Estimates, from a fitted model

ML-estimated Debye temperature [kelvins]:
YBr2Bi2Se2O4 | 199
Cd5P3O12F | 378
La0.89FeSb12.02Os3 | 278
KCa | 144
Pr4N3O (Fm-3m, No. 225) | 379
Si3(B3Pt4)2 | 288
NbCr2Si | 584
MnSbN | 321